Properties predicted by machine learning (not simulated directly).

1. PdNbF6 [P-1]: ML-r2SCAN+U elastic stiffness constant C33 49 GPa
2. Ni5LaAs2 [Immm, no. 71]: ML-r²SCAN elastic stiffness constant C33 210 GPa
3. InAg2GaF8 [P-1, no. 2]: ML-r²SCAN elastic stiffness constant C33 86 GPa
4. Sb3Mo [Immm, no. 71]: ML-r²SCAN elastic stiffness constant C33 171 GPa
5. TmSeO4 [I4122, no. 98]: ML-r2SCAN+U and HSE06 elastic stiffness constant C33 274 GPa
6. Sr4SnSe5 [P4/mbm, no. 127]: ML-r2SCAN+rVV10 elastic stiffness constant C33 114 GPa
7. Cu2Pd5Mn [I4/mmm, no. 139]: ML-r²SCAN elastic stiffness constant C33 196 GPa
8. LaTiPt2Al [I-4m2, no. 119]: ML-r²SCAN elastic stiffness constant C33 172 GPa
9. Ca2Y4Al9Cu10Si5 [P4/mmm]: ML-r²SCAN elastic stiffness constant C33 159 GPa
10. AuAlSe2 [R-3m, no. 166]: ML-r2SCAN+rVV10 elastic stiffness constant C33 266 GPa
11. BaPdAl2Ge [I4mm, no. 107]: ML-r²SCAN elastic stiffness constant C33 106 GPa
12. Mg4RhIrSi2 [P-6m2]: ML-r²SCAN elastic stiffness constant C33 161 GPa
13. Ti2MoN [R-3m, no. 166]: ML-r²SCAN elastic stiffness constant C33 381 GPa
14. titanium monoselenide (TiSe) [Pnma, no. 62]: ML-r²SCAN elastic stiffness constant C33 193 GPa
15. Zn2GeSn [Amm2, no. 38]: ML-r²SCAN elastic stiffness constant C33 110 GPa
16. Ca4P3 [Pbam, no. 55]: ML-r2SCAN+rVV10 elastic stiffness constant C33 98 GPa
17. Sr4Mg3FeSi8O24 [P1, no. 1]: ML-r2SCAN+U elastic stiffness constant C33 195 GPa
18. Er2CTe [I-4m2]: ML-r²SCAN elastic stiffness constant C33 166 GPa
19. BaSrTeS [R3m, no. 160]: ML-r2SCAN+rVV10 elastic stiffness constant C33 66 GPa
20. Fe3PtZn2 [P-3m1, no. 164]: ML-r²SCAN elastic stiffness constant C33 299 GPa
21. Pr2CuP3 [Pnma, no. 62]: ML-r²SCAN elastic stiffness constant C33 147 GPa
22. Ag2Al2Te3Se [C2, no. 5]: ML-r2SCAN+rVV10 elastic stiffness constant C33 71 GPa
23. La5Ge2P2 [Cmce, no. 64]: ML-r2SCAN+rVV10 elastic stiffness constant C33 104 GPa
24. Na2B2 [I41/acd, no. 142]: ML-r²SCAN elastic stiffness constant C33 69 GPa